Properties predicted by machine learning for materials that may not exist (not simulated directly)

According to ML-DFT (r2SCAN), Ga3Cu4GdLa2 (space group P-4m2, #115) has an interband ε2 (1 eV) of 38.4.
According to ML-DFT (r2SCAN), GaAgBiLa (space group F-43m, #216) has an interband ε2 (1 eV) of 48.1.
At the ML-DFT (r2SCAN) level, Pd4Ca4As3 (space group C2/c, #15) shows an interband ε2 (1 eV) of 16.3.
According to ML-r2SCAN+rVV10, AgY2Sb4 (space group P-4m2, #115) has an interband ε2 (1 eV) of 20.7.
At the ML-DFT (r2SCAN) level, Y3InGaW2 (space group P-62m) shows an interband ε2 (1 eV) of 32.5.
According to ML-r2SCAN+rVV10, ScRaP (space group Pnma, #62) has an interband ε2 (1 eV) of 13.2.
At the ML-DFT (r2SCAN) level, BiAg2Zr2 (space group P4/mbm, #127) shows an interband ε2 (1 eV) of 35.0.
At the ML-r2SCAN+rVV10 level, Hf8Ba2Si2Se19 (space group P2, #3) shows an interband ε2 (1 eV) of 1.70.
At the ML-DFT (r2SCAN) level, TlGa3Pt4Ba2 (space group P-4m2, #115) shows an interband ε2 (1 eV) of 32.9.
At the ML-DFT (r2SCAN) level, Mo8V2Sc (space group C2/m, #12) shows an interband ε2 (1 eV) of 58.
According to ML-DFT (r2SCAN), Sr2PtGe2Si (space group Fmmm) has an interband ε2 (1 eV) of 17.4.
According to ML-DFT (r2SCAN), Tl4AgCu (space group I4/mcm, #140) has an interband ε2 (1 eV) of 61.
According to ML-DFT (r2SCAN), Mg4Mn4YSr (space group P4mm, #99) has an interband ε2 (1 eV) of 34.8.
According to ML-DFT (r2SCAN), InNaGe (space group F-43m, #216) has an interband ε2 (1 eV) of 8.5.
According to ML-DFT (r2SCAN), ZnRuNi2B (space group Pmmm, #47) has an interband ε2 (1 eV) of 38.0.
At the ML-DFT (r2SCAN) level, Ga2Cu4LaTh2 (space group R3m, #160) shows an interband ε2 (1 eV) of 47.3.
According to ML-DFT (r2SCAN), GaTi6Ag5 (space group Cmmm, #65) has an interband ε2 (1 eV) of 33.0.
According to ML-DFT (r2SCAN), GaNb3Mn8Ca3N10 (space group P-62m, #189) has an interband ε2 (1 eV) of 19.3.
According to ML-DFT (r2SCAN), MnU6 (space group P6_222, #180) has an interband ε2 (1 eV) of 86.
At the ML-r2SCAN+rVV10 level, GaAgSe2 (space group Pmn2_1, #31) shows an interband ε2 (1 eV) of 2.03.
At the ML-DFT (r2SCAN) level, PtRh3Ti2 (space group P6_3/mmc, #194) shows an interband ε2 (1 eV) of 45.1.
At the ML-DFT (r2SCAN) level, Co2Cu3Ge7 (space group Cmmm, #65) shows an interband ε2 (1 eV) of 35.1.
According to ML-r2SCAN+rVV10, Te4As2Pd2Se9 (space group Cmmm, #65) has an interband ε2 (1 eV) of 26.9.
According to ML-DFT (r2SCAN), IrCoSc2 (space group Fm-3m, #225) has an interband ε2 (1 eV) of 29.7.
At the ML-DFT (r2SCAN) level, Y5AsTe5 (space group C2/m) shows an interband ε2 (1 eV) of 3.33.
At the ML-DFT (r2SCAN) level, Sc2CoSb (space group P21/m) shows an interband ε2 (1 eV) of 28.4.
According to ML-DFT (r2SCAN), Zn8Rh (space group I4/mmm, #139) has an interband ε2 (1 eV) of 38.3.
At the ML-DFT (r2SCAN) level, Fe4PdY2Ge2 (space group I4/mmm, #139) shows an interband ε2 (1 eV) of 34.5.
According to ML-DFT (r2SCAN), NiCl3Bi8 (space group R-3) has an interband ε2 (1 eV) of 25.0.
At the ML-DFT (r2SCAN) level, Hf3N (space group P6_322, #182) shows an interband ε2 (1 eV) of 30.9.
According to ML-DFT (r2SCAN), Sn3Tl2Nd3Te4 (space group P4/mmm, #123) has an interband ε2 (1 eV) of 17.6.
According to ML-DFT (r2SCAN), Al3PdIn3Si2 (space group P-62m, #189) has an interband ε2 (1 eV) of 63.